| Crystal | Symmetry | System | Method | Remark | Result |
|---|---|---|---|---|---|
| Be<sub>5</sub>Ge<sub>2</sub>N<sub>6</sub> | C2/c, #15 | gallium at the germanium position | an ML model of the study of a defect (r2SCAN, against HSE06's band edges) | further charges may be stable | energy of formation of the defect with the Fermi energy at the gap centre, in the growth limit that favours it 0.22 eV |
| GaSiAsO<sub>5</sub> | C2/c, #15 | calcium at the gallium position, growth conditions most conducive to defect formation | ML-r2SCAN with HSE06 band edges | further charges may be stable | defect formation energy E^f for a mid-gap Fermi level 1.10 eV |
| molybdenum(IV) oxide | R-3m, #166 | gadolinium at the molybdenum position, growth conditions most conducive to defect formation | ML-r2SCAN+rVV10 with HSE06 band edges | further charges may be stable | defect formation energy E^f for a mid-gap Fermi level 3.37 eV |
| Mg2TeSe | I-42d | interstitial H, in the growth that favours it most | ML-r2SCAN+rVV10 with HSE06 band edges | further charges may be stable | defect formation energy E^f for a mid-gap Fermi level 1.93 eV |
| strontium molybdate(VI) | P4/nbm, #125 | lithium at the strontium position, growth conditions most conducive to defect formation | ML-r2SCAN with HSE06 band edges | further charges may be stable | defect formation energy E^f for a mid-gap Fermi level 1.35 eV |
| Ga<sub>7</sub>Ag<sub>8</sub>SbSe<sub>8</sub>S<sub>8</sub> | P1, #1 | holmium at the gallium position, growth conditions most conducive to defect formation | ML-r2SCAN with HSE06 band edges | further charges may be stable | defect formation energy E^f for a mid-gap Fermi level 1.14 eV |
| SiC | R3m | interstitial H, in the growth that favours it most | ML-r2SCAN with HSE06 band edges | further charges may be stable | defect formation energy E^f for a mid-gap Fermi level 2.79 eV |
| Mg5ZnSb2As2 | P3m1 | Zn vacancy, in the growth that favours it most | ML-r2SCAN with HSE06 band edges | further charges may be stable | defect formation energy E^f for a mid-gap Fermi level 0.52 eV |